formula, method, remark, E_form [eV per atom]
amorphous Si14Sb5S76Te5, ML-r2SCAN+D3, a learned potential made the glass, -0.23
a-(SiO2)0.73(MgO)0.27, ML-r2SCAN, a learned potential made the glass, -2.91
a-Ge23As21Te56 (at.%), ML-r2SCAN+D3, a learned potential made the glass, 0.09
a-(SiO2)0.701(Al2O3)0.279(Ta2O5)0.019, ML-r2SCAN, a learned potential made the glass, -2.98
amorphous Si13Sb9Ge8Se64S6, ML-r2SCAN+D3, a learned potential made the glass, -0.25
a-LaO1.036N0.309, ML-r2SCAN, a learned potential made the glass, -2.58
a-Ge11As46Te10S33 (at.%), ML-r2SCAN+D3, a learned potential made the glass, -0.02
a-(MgO)0.614(SiO2)0.328(La2O3)0.042(Ta2O5)0.016, ML-r2SCAN, a learned potential made the glass, -3.01
amorphous As53Si47, ML-r2SCAN+D3, a learned potential made the glass, -0.26
amorphous Si55Sr29Ta16 oxide, ML-r2SCAN, a learned potential made the glass, -3.06
Ga63Ge37 metallic glass (at.%), ML-r2SCAN+D3, a learned potential made the glass, -0.37
a-Si0.88Mg0.12O0.94N0.627, ML-r2SCAN, a learned potential made the glass, -2.08
amorphous Si87Ta13 oxynitride with 38% N, ML-r2SCAN, a learned potential made the glass, -2.09
amorphous As31Si29Te32Se8, ML-r2SCAN+D3, a learned potential made the glass, 0.02
a-Sc0.55Si0.45O1.432N0.195, ML-r2SCAN, a learned potential made the glass, -3.07
amorphous Ge27Te36Se37, ML-r2SCAN+D3, a learned potential made the glass, -0.06